Estimated by a model fitted to DFT

crystal & method & remark & work per unit area to separate the interface into two free surfaces [J/m^2] \\
\hline
C(110) (Fd-3m) covered by HfMo$_2$(110) (Fd-3m) & ML-estimated r2SCAN+rVV10 & this method failed a lab check: work of separation & 5.1 \\
MoTe$_2$(0001) (P6$_3$/mmc) covered by Pt$_2$Si(101) (I4/mmm) & ML-estimated r2SCAN+rVV10 & this method failed a lab check: work of separation & 0.9 \\